Formula & Symmetry & System & Theory & Result \\
\hline
Hf2MnSbS2BrCl8 & Pnma & - & ML-DFT-r2SCAN & volume 27.8 Å³ per atom \\
rhombohedral FeO$_2$Zn & R-3m, No. 166 & at 300 K & ML-r2SCAN+U & heat capacity at constant volume (C$_v$) 3.30 MJ/(m³ K) \\